# Estimates from a network trained on simulations

Calculations on PdRu/a-HfSiO4, with 7 O/nm² at the interface with ML-r2SCAN (remark: a learned potential made the glass) yield a unrelaxed work of separation of 1.20 J/m².
With ML-r2SCAN, we obtain for MoFe/a-SiO2 (remark: a learned potential made the glass) a unrelaxed work of separation of 1.82 J/m².
Calculations on crystalline Ru3PdN4/a-Al2O3, with 7 O/nm² at the interface with ML-r2SCAN (remark: a learned potential made the glass) yield a unrelaxed work of separation of 2.15 J/m².
With ML-r2SCAN, we obtain for AlHf/a-HfSiO4 (remark: a learned potential made the glass) a unrelaxed work of separation of 1.88 J/m².
With ML-r2SCAN, we obtain for crystalline Nb3VN4 on amorphous HfO2 with 2 O/nm² between them (remark: a learned potential made the glass) a unrelaxed work of separation of 3.40 J/m².
With ML-r2SCAN, we obtain for Ga3Hf/a-ZrO2, with 2 O/nm² at the interface (remark: a learned potential made the glass) a unrelaxed work of separation of 2.57 J/m².
Calculations on Y3Ni/a-ZrO2 with ML-r2SCAN (remark: a learned potential made the glass) yield a unrelaxed work of separation of 4.44 J/m².
With ML-r2SCAN, we obtain for crystalline TaTiCr2/a-HfO2 (remark: a learned potential made the glass) a unrelaxed work of separation of 3.69 J/m².
With ML-r2SCAN, we obtain for NbV/a-SiO2 (remark: a learned potential made the glass) a unrelaxed work of separation of 2.38 J/m².
With ML-r2SCAN, we obtain for ScRu/a-Al2O3 (remark: a learned potential made the glass) a unrelaxed work of separation of 3.37 J/m².
With ML-r2SCAN, we obtain for Co3Os/a-HfO2 (remark: a learned potential made the glass) a unrelaxed work of separation of 2.17 J/m².
Calculations on Ta3In/a-HfO2, with 2 O/nm² at the interface with ML-r2SCAN (remark: a learned potential made the glass) yield a unrelaxed work of separation of 2.46 J/m².
Calculations on BiSb on amorphous HfO2 with ML-r2SCAN (remark: a learned potential made the glass) yield a unrelaxed work of separation of 0.28 J/m².
With ML-r2SCAN, we obtain for AlIr/a-Al2O3 (remark: a learned potential made the glass) a unrelaxed work of separation of 2.13 J/m².
Calculations on crystalline VWN2/a-Al2O3, with 2 O/nm² at the interface with ML-r2SCAN (remark: a learned potential made the glass) yield a unrelaxed work of separation of 2.42 J/m².
Calculations on La3Cr/a-ZrO2 with ML-r2SCAN (remark: a learned potential made the glass) yield a unrelaxed work of separation of 3.72 J/m².
Calculations on Mn3Pd/a-Al2O3 with ML-r2SCAN (remark: a learned potential made the glass) yield a unrelaxed work of separation of 1.35 J/m².
Calculations on Mg3Ti/a-HfSiO4 with ML-r2SCAN (remark: a learned potential made the glass) yield a unrelaxed work of separation of 1.44 J/m².
With ML-r2SCAN, we obtain for IrSi/a-Al2O3 (remark: a learned potential made the glass) a unrelaxed work of separation of 1.61 J/m².
With ML-r2SCAN, we obtain for Pt3Be/a-HfO2 (remark: a learned potential made the glass) a unrelaxed work of separation of 2.06 J/m².
Calculations on crystalline W3TaC4/a-Al2O3 with ML-r2SCAN (remark: a learned potential made the glass) yield a unrelaxed work of separation of 1.25 J/m².
Calculations on LuZr/a-Al2O3, with 2 O/nm² at the interface with ML-r2SCAN (remark: a learned potential made the glass) yield a unrelaxed work of separation of 3.82 J/m².
Calculations on crystalline Zr3Be on amorphous HfO2 with 2 O/nm² between them with ML-r2SCAN (remark: a learned potential made the glass) yield a unrelaxed work of separation of 3.77 J/m².
With ML-r2SCAN, we obtain for W3Ba/a-Al2O3, with 4.5 O/nm² at the interface (remark: a learned potential made the glass) a unrelaxed work of separation of 1.83 J/m².